Surrogate-model predictions

We ran ML-HSE06 hybrid DFT on Au on Si's site next to vanadium (V, which isn't a vacancy) on Si's site in diamond cubic Si [Fd-3m] and found that its pair binding energy (> 0 is attractive) for Au_Si^0 + vanadium_Si^1+ -> (Au_Si-vanadium_Si)^1+ is 0.9 eV.